Estimated by a model fitted to DFT

compound	functional	remark	result
Bi2MgO6(110) [P42/mnm] covered by Ca2SiO4(100) [Pnma]	ML-estimated r2SCAN+rVV10	-	work of separation (WoS) 1.1 J/m²
YRh2(100) [Fd-3m] covered by Tb(0001) [P63/mmc]	ML-estimated r2SCAN+rVV10	-	work of separation (WoS) 3.7 J/m²
TiAl(101)/scheelite-type CaMoO4(112) interface	ML-estimated r2SCAN+rVV10	this method failed a lab check: a work of adhesion's change between two substrates	interfacial cleavage energy 1.7 J/m²
NiTe2(0001) [P-3m1] covered by Ti5Si3(10-10) [P63/mcm]	ML-estimated r2SCAN+rVV10	-	work of separation (WoS) 2.5 J/m²
TiAl(101) [P4/mmm] covered by Pt2Si(100) [I4/mmm]	ML-estimated r2SCAN+rVV10	-	work of separation (WoS) 3.7 J/m²
YSi(001) [Cmcm] covered by RuAl(100) [Pm-3m]	ML-estimated r2SCAN+rVV10	-	work of separation (WoS) 4.6 J/m²
Ba2Nb5O9(001) [P4/mmm] covered by Cu(110) [Fm-3m]	ML-estimated r2SCAN+rVV10	-	work of separation (WoS) 1.5 J/m²
LaZn(111) [Pm-3m] covered by Mo2C(010) [Pbcn]	ML-estimated r2SCAN+rVV10	-	work of separation (WoS) 3.4 J/m²
Ti(10-10) [P63/mmc] covered by Co(0001) [P63/mmc]	ML-estimated r2SCAN+rVV10	-	work of separation (WoS) 4.9 J/m²
KNdS2(10-11) [R-3m] covered by Sn(110) [I41/amd]	ML-estimated r2SCAN+rVV10	this method failed a lab check: work of separation	work of separation (WoS) 0.6 J/m²
P42/mnm MoO2(101) on Pmmn CuTe(001)	ML-estimated r2SCAN+rVV10	-	work of separation (WoS) 0.6 J/m²
HgF2(111) [Fm-3m] covered by ZrRu(100) [Pm-3m]	ML-estimated r2SCAN+rVV10	this method failed a lab check: work of separation	work of separation (WoS) 5 J/m²
Fm-3m ScB12(110) on Pm-3m LuMg(110)	ML-estimated r2SCAN+rVV10	-	work of separation (WoS) 4.5 J/m²
ZrNi3(10-10) [P63/mmc] covered by MoC(11-20) [P-6m2]	ML-estimated r2SCAN+rVV10	-	work of separation (WoS) 4.5 J/m²
BaMoO3(111) [Pm-3m] covered by LaRh(010) [Cmcm]	ML-estimated r2SCAN+rVV10	-	work of separation (WoS) 2.3 J/m²
TaB2(10-12) [P6/mmm] covered by WC(11-20) [P-6m2]	ML-estimated r2SCAN+rVV10	-	work of separation (WoS) 3.8 J/m²
ZrO2(111) [Fm-3m] covered by SrPd5(0001) [P6/mmm]	ML-estimated r2SCAN+rVV10	this method failed a lab check: work of separation	work of separation (WoS) 1.3 J/m²
I4/mmm WSi2(110) on Fm-3m Ag(110)	ML-estimated r2SCAN+rVV10	-	work of separation (WoS) 2.3 J/m²
CrB4(100) [Pnnm] covered by HoRh(110) [Pm-3m]	ML-estimated r2SCAN+rVV10	-	work of separation (WoS) 4.3 J/m²
BiInO3(110) [Pna21] covered by NbN(100) [Fm-3m]	ML-estimated r2SCAN+rVV10	this method failed a lab check: work of separation	work of separation (WoS) 1.4 J/m²
Co(100) [Fm-3m] covered by TaSe3(10-1) [P21/m]	ML-estimated r2SCAN+rVV10	-	work of separation (WoS) 1.3 J/m²
Er2O2Se(0001) [P-3m1] covered by HfSi(001) [Pnma]	ML-estimated r2SCAN+rVV10	this method failed a lab check: work of separation	work of separation (WoS) 1.9 J/m²
Au(001)/calcium hexaboride-type YB6(111) interface	ML-estimated r2SCAN+rVV10	this method has passed no lab check, and failed one on pairs that react	interfacial cleavage energy 2 J/m²
Pm-3m NbO(100) on P4/nmm AgLaOS(001)	ML-estimated r2SCAN+rVV10	this method failed a lab check: work of separation	work of separation (WoS) 2.2 J/m²
I4/mmm Th2N2Te(101) on Immm Na2PtO2(011)	ML-estimated r2SCAN+rVV10	-	work of separation (WoS) 1 J/m²
CsICl2(01-12) [R-3m] covered by Cs2PtC2(11-20) [P-3m1]	ML-estimated r2SCAN+rVV10	-	work of separation (WoS) 0.4 J/m²
CuAu(101)/aluminium diboride-type ScB2(10−11) interface	ML-estimated r2SCAN+rVV10	this method has passed no lab check, and failed one on pairs that react	interfacial cleavage energy 3 J/m²
P6/mmm TiB2(10-12) on Im-3m Cs(100)	ML-estimated r2SCAN+rVV10	-	work of separation (WoS) 1.2 J/m²
LiZnP(110) [F-43m] covered by MgB7(001) [Imma]	ML-estimated r2SCAN+rVV10	-	work of separation (WoS) 1.5 J/m²
TiSi2(111) [Fddd] covered by NbAs2(001) [C2/m]	ML-estimated r2SCAN+rVV10	-	work of separation (WoS) 2.8 J/m²
ZrO2(110) [Fm-3m] covered by C(0001) [P63/mmc]	ML-estimated r2SCAN+rVV10	this method failed a lab check: work of separation	work of separation (WoS) 0.4 J/m²
Cu3NbSe4(110) [P-43m] covered by NbRh3(100) [Pm-3m]	ML-estimated r2SCAN+rVV10	this method failed a lab check: work of separation	work of separation (WoS) 2.3 J/m²